Estimates for ideal, clean interfaces

rhombohedral Ni₃Se₂ (011̄2) on top of cubic Cs (100); estimated r2SCAN+rVV10; separation work 1.43 J m-2
orthorhombic LaBO₃ (101) on top of tetragonal NiSi₃P₄ (100); estimated r2SCAN+rVV10; separation work 0.61 J m-2
cubic Ag (100) on top of orthorhombic CoB (210); estimated r2SCAN+rVV10; separation work 2.59 J m-2
tetragonal Nb₅Te₄ (110) on top of orthorhombic CuSe₂ (010); estimated r2SCAN+rVV10; separation work 0.69 J m-2
tetragonal NbGa₃ (001) on top of orthorhombic YCuS₂ (100); estimated r2SCAN+rVV10 (remark: this method failed a lab check: work of separation); separation work 1.15 J m-2
R-3m PdCoO2(0001) on C2/m Pt3Si(11-1); estimated r2SCAN+rVV10; separation work 4.56 J m-2
tetragonal Ba₄Sb₂O (001) on top of orthorhombic InPO₄ (011); estimated r2SCAN+rVV10; separation work 1.23 J m-2
hexagonal Ti₅Si₃ (0001) on top of hexagonal Ho (0001); estimated r2SCAN+rVV10; separation work 3.15 J m-2
hexagonal BN (0001) on top of rhombohedral AlF₃ (0001); estimated r2SCAN+rVV10; separation work 0.22 J m-2
tetragonal IrO₂ (100) on top of cubic K (100); estimated r2SCAN+rVV10; separation work 2.45 J m-2
monoclinic Li₃TaO₄ (001) on top of tetragonal ThCl₄ (001); estimated r2SCAN+rVV10; separation work 0.7 J m-2
hexagonal TaGe₂ (0001) on top of tetragonal ZrSiS (001); estimated r2SCAN+rVV10; separation work 1.05 J m-2
cubic Au (111) on top of SiO₂ (100) (P4₁2₁2); estimated r2SCAN+rVV10 (remark: this method failed a lab check: work of separation); separation work 1.46 J m-2
cubic TmTl (111) on top of trigonal Ti₃O (0001); estimated r2SCAN+rVV10; separation work 3 J m-2
Li(110) on Sn-ended CaSnO3(010) (orthorhombic perovskite structure); estimated r2SCAN+rVV10 (remark: this method failed a lab check: a work of adhesion's change between two substrates); ideal work of separation (W_sep) 3.14 J m-2
tetragonal TiH₂ (101) on top of rhombohedral MgB₉N (011̄5); estimated r2SCAN+rVV10 (remark: this method failed a lab check: work of separation); separation work 2.49 J m-2
Li (110)/GaN (112̄0) stack; estimated r2SCAN+rVV10 (remark: this method failed its lab check); ideal work of separation (W_sep) 1.84 J m-2
P6/mmm YGa2(11-20) on Fm-3m Rh(111); estimated r2SCAN+rVV10; separation work 3.9 J m-2
rhombohedral Ca₂AsI (0001) on top of tetragonal Bi₂O₂Te (103); estimated r2SCAN+rVV10; separation work 0.21 J m-2
P213 PdGa(100) on P21/m Ta2Se3(10-1); estimated r2SCAN+rVV10; separation work 0.84 J m-2
cubic AgCl (110) on top of cubic CaF₂ (110); estimated r2SCAN+rVV10; separation work 0.73 J m-2
Fm-3m Ar(100) on R-3m KSmS2(0001); estimated r2SCAN+rVV10; separation work 0.08 J m-2
cubic Cu (110) on top of cubic Cu₃VS₄ (110); estimated r2SCAN+rVV10 (remark: this method failed a lab check: work of separation); separation work 1.59 J m-2
Cmcm NiB(010) on Pm-3m BaMoO3(111); estimated r2SCAN+rVV10; separation work 2.81 J m-2